Estimated by a model fitted to DFT

With estimated HSE06, we obtain for the Si_Sn-H_i complex in rutile SnO2 (space group P42/mnm) (remark: shallow levels aren't counted) a transition level below conduction band (+2/+1) of 2.83 eV.

Calculations on N at an O site beside Ge replacing a Ti atom in antiferrodistortive SrTiO3 with estimated HSE06 (remark: shallow levels aren't counted) yield a ε(+2/-1) measured down from the conduction band edge of 1.74 eV.